Surrogate-model predictions for real and hypothetical materials.

Calculations on AlNi<sub>9</sub>Ta<sub>2</sub> (P4/mmm, tetragonal) with ML-r2SCAN yield a formation energy of -0.3 eV per atom.
Calculations on a film of Hf<sub>3</sub>Ti on ZrO<sub>2</sub> with ML-r2SCAN (remark: a learned potential made the glass) yield a unrelaxed work of separation of 4.6 J/m².
Calculations on CuAu (101) on a Sr-terminated SrZrO<sub>3</sub> (101) (orthorhombic perovskite structure) substrate with ML-r2SCAN+rVV10 with HSE06 band edges yield an electron barrier of 2.3 eV.
Calculations on Zn in Al at 750 K with ML-r2SCAN yield a free energy of segregation to grain boundaries of -0.2 eV.
With ML-r2SCAN+rVV10, we obtain for BaKSbS<sub>4</sub> (P2<sub>1</sub>/m, monoclinic) a bulk modulus of 22 GPa.
With ML-r2SCAN, we obtain for InV<sub>3</sub>C<sub>2</sub> (Cm, monoclinic) a resistivity at 300 K of 43 μΩ cm.
With ML-r2SCAN, we obtain for CuGaSi<sub>2</sub>(100) (P4/nmm, tetragonal) a work function of 4.6 eV.
Calculations on the (210) surface of NbCoSi2Ni7P6 (Pnma) with ML-r2SCAN yield a work function of 4.9 eV.
With ML-r2SCAN, we obtain for Ni<sub>2</sub>Cr<sub>4</sub>HoTe<sub>13</sub> (C2/m, monoclinic) a formation energy of -0.5 eV per atom.
Calculations on paired Pd-on-Ge and Ge-on-Pd antisites in PdGe<sub>2</sub> (Pbam, orthorhombic) (charge: 0) with ML-r2SCAN yield an energy to exchange two nearby atoms of 1.3 eV.
With ML-r2SCAN, we obtain for AuZnTa (C2, monoclinic) a formation energy of -0.1 eV per atom.
With ML-r2SCAN+rVV10, we obtain for Sr<sub>3</sub>Ge<sub>4</sub>P<sub>6</sub> (P2<sub>1</sub>/m, monoclinic) (temperature: 300) a mean lattice thermal conductivity with one isotope of each element at 300 K by the Boltzmann equation in r2SCAN of 2.1 W/(m K).
With ML-r2SCAN+rVV10 with HSE06 band edges, we obtain for the Ti (10-10)/single-layer HfS<sub>2</sub> contact (remark: this method failed a lab check) an electron barrier of 0.6 eV.
Calculations on TaPd3 on Ga2AsP(001) with ML-r2SCAN yield an interface energy of 0.7 J/m².
With ML-r2SCAN, we obtain for Hf<sub>2</sub>Ga/InAlAs<sub>2</sub> (001) an interface energy of 0.1 J/m².
With ML-r2SCAN, we obtain for LaW on amorphous HfO2 (remark: a learned potential made the glass; this method failed a lab check) an effective work function of 3.3 eV.
Calculations on the Td-WTe<sub>2</sub>/single-layer MoSe<sub>2</sub> contact with ML-r2SCAN+rVV10 yield a unrelaxed work of separation of 0.3 J/m².
Calculations on Ag3AlAs2 (P2) with ML-r2SCAN+rVV10 yield a formation energy of -0.1 eV per atom.
With ML-r2SCAN+rVV10 with HSE06 band edges, we obtain for P21/c XeF4(10-2) on P21/c La2SiO5(100) a valence offset (film less substrate) of -1.8 eV.
Calculations on UScCsS<sub>5</sub> (Amm2, orthorhombic) with ML-vdW-DF-cx yield a formation energy of -1.5 eV per atom.
Calculations on K2Pr3TlS6 (P-1) with ML-r2SCAN, without spin-orbit coupling, over all directions yield a mean electron effective mass of 0.9 electron masses.
With ML-G0W0 with spin-orbit coupling, we obtain for V<sub>2</sub>K<sub>4</sub>SbAsSe<sub>2</sub>S<sub>8</sub> (P4mm, tetragonal) a predicted band gap of 2.3 eV.
With ML-r2SCAN, we obtain for Ga<sub>4</sub>Au<sub>2</sub>Sr<sub>3</sub> (C2/m, monoclinic) a plasma frequency of 3.6 eV.
With ML-r2SCAN, we obtain for PdLaBa<sub>2</sub>(001) (P4/nmm, tetragonal) a work function of 2.4 eV.